Surrogate-model predictions

- aluminum nitride (AlN), substitutional manganese on the aluminum site adjacent to substitutional scandium on the aluminum site: estimated HSE06 hybrid DFT (remark: shallow levels aren't counted) donor level (0/1+) above Ev 1.3 eV
- fluorite CaF2, interstitial chlorine atom adjacent to an interstitial chromium atom: surrogate HSE06 hybrid DFT (remark: shallow levels aren't counted) double acceptor level (2-/1-) above Ev 9.18 eV
- Ge, aluminum at a substitutional site adjacent to an interstitial nitrogen atom: estimated HSE06 hybrid DFT (remark: shallow levels aren't counted) acceptor level (1-/0) above Ev 0.72 eV
- rutile SnO2 [P42/mnm, No. 136], interstitial chlorine atom adjacent to an interstitial hydrogen atom: estimated HSE06 hybrid DFT (remark: shallow levels aren't counted) transition level (0/2+) above Ev 2.78 eV
- baddeleyite-type HfO2, substitutional copper on the hafnium site adjacent to an oxygen antisite on the hafnium site: estimated HSE06 hybrid DFT (remark: shallow levels aren't counted) double acceptor level (2-/1-) above Ev 2.14 eV
- wurtzite ZnO [P63mc], Ge on Zn's site next to Si on O's site: ML-HSE06 hybrid DFT (remark: shallow levels aren't counted) transition level (2+/4+) above Ev 0.06 eV
- copper oxide (Cu2O) [Pn-3m, No. 224], substitutional carbon on the copper site adjacent to substitutional lithium on the copper site: surrogate HSE06 hybrid DFT (remark: shallow levels aren't counted) donor level (0/1+) above Ev 1.23 eV
- Si, fluorine at a substitutional site adjacent to an interstitial cobalt atom: estimated HSE06 hybrid DFT (remark: shallow levels aren't counted) double donor level (1+/2+) above Ev 0.17 eV
- molybdenite (MoS2) [P63/mmc, No. 194], substitutional sodium on the molybdenum site adjacent to substitutional titanium on the molybdenum site: ML-predicted HSE06 hybrid DFT (remark: shallow levels aren't counted) acceptor level (1-/0) above Ev 0.02 eV
- β-Ga2O3 [C2/m, No. 12], substitutional hafnium on the gallium site adjacent to an interstitial chlorine atom: ML-predicted HSE06 hybrid DFT (remark: shallow levels aren't counted) double donor level (1+/2+) above Ev 2.28 eV
- gallium arsenide (GaAs), substitutional indium on the gallium site adjacent to substitutional strontium on the gallium site: surrogate HSE06 hybrid DFT (remark: shallow levels aren't counted) acceptor level (1-/0) above Ev 0.15 eV
- hexagonal BN, substitutional scandium on the boron site adjacent to an interstitial sodium atom: estimated HSE06 hybrid DFT (remark: shallow levels aren't counted) donor level (0/1+) above Ev 3.97 eV
- α-Al2O3 [R-3c, No. 167], substitutional chlorine on the oxygen site adjacent to substitutional sulfur on the oxygen site: surrogate HSE06 hybrid DFT (remark: shallow levels aren't counted) double donor level (1+/2+) above Ev 1.41 eV
- 3C-SiC [F-43m], Zn on Si's site next to a vacancy of C: surrogate HSE06 hybrid DFT (remark: shallow levels aren't counted) donor level (0/1+) above Ev 0.3 eV
- gallium phosphide (GaP), gallium antisite on the phosphorus site adjacent to an interstitial carbon atom: ML-HSE06 hybrid DFT (remark: shallow levels aren't counted) double acceptor level (2-/1-) above Ev 1.67 eV
- hexagonal La2O3 [P-3m1], C on O's site next to Sb on La's site: estimated HSE06 hybrid DFT (remark: shallow levels aren't counted) donor level (0/1+) above Ev 3.16 eV